{"formula": "Sr(111) on GaN(11−20) (wurtzite structure)", "xc": "ML-r²SCAN+rVV10 with HSE06 band edges", "barrier height ΦBn [eV]": 1.0}
{"formula": "Zn(0001) coating on PbWO₄(101) (scheelite type)", "xc": "ML-r²SCAN+rVV10 with HSE06 band edges", "barrier height ΦBn [eV]": 1.8}
{"formula": "Pt₃Sn(111) coating on ZrO₂(−111) (baddeleyite structure)", "xc": "ML-r²SCAN+rVV10 with HSE06 band edges", "barrier height ΦBn [eV]": 2.0}
{"formula": "In(101) on Y2Si2O7(111) (thortveitite structure)", "xc": "ML-r²SCAN+rVV10 with HSE06 band edges", "barrier height ΦBn [eV]": 2.3}
{"formula": "Cu3Au(111) on CaMoO4(001) (scheelite structure)", "xc": "ML-r²SCAN+rVV10 with HSE06 band edges", "barrier height ΦBn [eV]": 0.7}
{"formula": "TiAl(101) coating on Li₂CO₃(001) (zabuyelite type)", "xc": "ML-r²SCAN+rVV10 with HSE06 band edges", "barrier height ΦBn [eV]": 2.9}
{"formula": "Ga(010) coating on BaO(001) (rock salt type)", "xc": "ML-r²SCAN+rVV10 with HSE06 band edges", "barrier height ΦBn [eV]": 1.3}
{"formula": "Pb(111) on Y2O3(110) (bixbyite structure)", "xc": "ML-r²SCAN+rVV10 with HSE06 band edges", "barrier height ΦBn [eV]": 2.4}
{"formula": "Mg(0001) coating on SnO₂(110) (rutile type)", "xc": "ML-r²SCAN+rVV10 with HSE06 band edges", "barrier height ΦBn [eV]": -0.6}
{"formula": "Pb(111) on SnO2-ended BaSnO3(001) (cubic perovskite structure)", "xc": "ML-r²SCAN+rVV10 with HSE06 band edges", "barrier height ΦBn [eV]": -0.1}
{"formula": "Sc(0001) coating on Al-terminated LiAlO₂(101) (γ-LiAlO2 type)", "xc": "ML-r²SCAN+rVV10 with HSE06 band edges", "barrier height ΦBn [eV]": 2.0}
{"formula": "Ru(0001) on SrF2(111) (fluorite structure)", "xc": "ML-r²SCAN+rVV10 with HSE06 band edges", "barrier height ΦBn [eV]": 3.5}